{"formula": "a-S72Nb28", "xc": "ML-r2SCAN+rVV10", "remark": "a learned potential made the glass", "Young's modulus [GPa]": 32}
{"formula": "a-Ta2O5-Lu2O3-Al2O3 (molar ratio 73:21:6)", "xc": "ML-r2SCAN+rVV10", "remark": "a learned potential made the glass", "formation energy [eV/atom]": -3.2}